Machine-learning estimates, not calculations

ML-predicted HSE predicts that vanadium in an interstitial position adjacent to copper in an interstitial position in silicon-I has a binding energy (positive if they attract) (Cu_i(+1) + vanadium_i(0) → Cu_i–vanadium_i(+1)) of 0.59 eV.

estimated HSE06 predicts that the first-neighbour pair formed by the B_Ge substitutional defect and Fe on the Ge sublattice in rutile GeO2 has a binding energy of the -2 complex of -0.19 eV.

ML-estimated HSE06 gives hafnium on the aluminum site paired with a lithium interstitial in wurtzite AlN a binding energy for all-neutral constituents of 1.49 eV.

surrogate hybrid DFT (HSE06) gives a Na substitutional on In complexed with a vanadium interstitial defect in cubic indium sesquioxide (remark: shallow levels aren't counted) an Ec − ε(2+/+) of 2.32 eV.

estimated HSE06 predicts that Be at a site normally held by Zn in the first coordination shell of substitutional C on the Zn site in zinc-blende ZnTe has a binding energy in the neutral charge state of 0.19 eV.

ML-predicted HSE06 predicts that an Al_As substitution next to a Hf_Al substitution in zinc-blende AlAs (remark: shallow levels aren't counted) has a ε(+2/+1) − E_V of 0.02 eV.

surrogate HSE06 gives Co interstitial with charge 0 in Al2O3 (corundum) a migration barrier of 1.66 eV.

ML-r2SCAN gives F on the Nb site paired with a Nb vacancy in bcc Nb a migration enthalpy of 1.01 eV.

estimated HSE06 predicts that N on C's site next to Si on C's site in diamond has an association energy for N_C(0) + Si_C(0) → N_C–Si_C(0) of 1 eV.

estimated HSE06 predicts that Be on Hf's site next to P on O's site in HfZrO4 (Pc) (an ordered alloy) (remark: shallow levels aren't counted) has a location of ε(+1/-1) above the valence band edge of 3.24 eV.

estimated HSE06 gives P on Ge's site next to interstitial K in SiGe, ordered as zinc blende (the real alloy is random) (remark: shallow levels aren't counted) a transition level above valence band (+2/0) of 0.79 eV.

ML-estimated HSE06 predicts that S replacing a P atom paired with a vacancy on the P site in zinc-blende GaP (F-43m) (remark: shallow levels aren't counted) has a thermodynamic +2/0 level above the valence band of 0.78 eV.

ML-predicted HSE06 gives the Cd-on-Ga substitution and a single Ga atom replacing Zn side by side in InGaZnO4 (P2/m) (an ordered alloy) a binding energy at E_F = the valence band's top of -0.01 eV.

ML-predicted HSE06 predicts that a complex of a Fe_Ge substitution and a Li_i interstitial in diamond-cubic Ge (Fd-3m) has a binding energy of the neutral pair of 0.19 eV.

surrogate HSE06 predicts that the Na_Hf-N_i complex in HfO2 (Pca21) has a binding energy (positive if they attract) (Fermi level at the host's own trapped hole's level) of 0.76 eV.

surrogate HSE06 predicts that the F_C-Li_i pair in 4H-SiC (P63mc) (remark: shallow levels aren't counted) has a (+2/+1) level measured from the valence band maximum of 2.01 eV.

ML-r2SCAN predicts that the -2 state of O(i) in InP (F-43m) (zinc-blende) has an activation energy for migration of 1.79 eV.

estimated r2SCAN gives substitutional Sc on the Zn sublattice diffusing with a Zn vacancy in the -1 charge state in zinc-blende ZnS a migration energy of 1.46 eV.

estimated r2SCAN predicts that the Ca_Si-V_Si pair in C54 TiSi2 has an energy barrier for diffusion (excluding formation) of 1.89 eV.

surrogate r2SCAN predicts that Y_int with charge +3 in Ga2O3 (C2/m) (β-phase) has a kinetic barrier to long-range diffusion of 1.2 eV.

surrogate r2SCAN gives migration of interstitial Sn in InGaAs2 (P-4m2) (ordered zinc-blende, charge 0) a migration barrier of 0.61 eV.

estimated HSE06 predicts that an interstitial Fe atom immediately neighbouring a vacancy left by a missing Si atom in α-quartz SiO2 (remark: shallow levels aren't counted) has a CBM-referenced depth of ε(-1/-2) of 2.91 eV.

ML-predicted HSE06 predicts that the Co_i-F_i complex in orthorhombic Si2N2O (remark: shallow levels aren't counted) has a 0/-2 level, VBM-referenced of 5.21 eV.

surrogate r2SCAN predicts that As_int [+1] in ZnSe (zinc-blende) has a kinetic barrier to long-range diffusion of 0.58 eV.